# Values estimated by a neural network for materials that may not exist (not simulated directly)

According to ML-r2SCANh, As2S3 [P-1] has an electronic dielectric constant of 5.64.
According to ML-r2SCAN, Lu2Mg5PoSe3O4 [R-3] has an electronic dielectric constant of 5.83.
At the ML-r2SCAN level, KSrCeBiO6 [P3121] shows a r2SCAN-calculated ε_inf of 4.52.
According to ML-r2SCAN+U and HSE06, Ga3VO6 [C2/m] has an electronic dielectric constant of 3.74.
According to ML-HSE06, Ca3Zr2O7 [Cmcm] has an electronic dielectric constant of 3.78.
At the ML-HSE06 level, Ca4Cr2NiO11 [P-1] shows an electronic dielectric constant of 4.83.
At the ML-r2SCAN level, Sc2SnO4 [Pnma] shows a r2SCAN-calculated ε_inf of 5.69.
At the ML-HSE06 level, La3Mg6Al2GaO15 [P-1] shows an electronic dielectric constant of 3.50.
At the ML-r2SCAN level, ZnSc2Te4 [I-4] shows a r2SCAN-calculated ε_inf of 7.79.
At the ML-HSE06 level, Mg6PdO8 [Fm-3m] shows an electronic dielectric constant of 3.45.
At the ML-r2SCAN+U and HSE06 level, TiV2MoO10 [Pmn21] shows an electronic dielectric constant of 4.42.
At the ML-HSE06 level, GaAsH4Ir [P-1] shows an electronic dielectric constant of 5.90.
According to ML-HSE06, SrMgAs2O7 [P21/c] has an electronic dielectric constant of 2.79.
According to ML-HSE06, NaMoP2O7 [P21/c] has an electronic dielectric constant of 2.79.
According to ML-r2SCAN, La2AgF8 [C2/m] has an electronic dielectric constant of 2.80.
According to ML-r2SCAN and r2SCAN+rVV10, Cu2CdSiSe4 [P-42m] has an electronic dielectric constant of 8.5.
At the ML-r2SCAN level, La2Zr2S7 [Cmc21] shows an electronic dielectric constant of 8.4.
According to ML-r2SCANh, CuMnN2 [R-3m] has an electronic dielectric constant of 15.4.
At the ML-r2SCAN level, LaMoN3 [Ama2] shows an electronic dielectric constant of 8.3.
At the ML-r2SCAN and r2SCAN+rVV10 level, Ba3YInS6 [R-3c] shows an electronic dielectric constant of 5.34.
According to ML-HSE06, LaAlO3 [Pm-3m] has an electronic dielectric constant of 4.23.
According to ML-r2SCAN, Ni(NO3)2 [Pmn21] has a r2SCAN-calculated ε_inf of 2.84.
At the ML-r2SCAN level, Hf4O11H6 [Im-3m] shows a r2SCAN-calculated ε_inf of 3.79.
At the ML-r2SCAN and r2SCAN+rVV10 level, K2ZrS3 [Cmcm] shows an electronic dielectric constant of 4.26.